Estimated by a model fitted to DFT

Pm-3m BaMoO3(110) on I41/amd Sn(110) by surrogate r²SCAN+rVV10 -> separation work 0.9 J/m²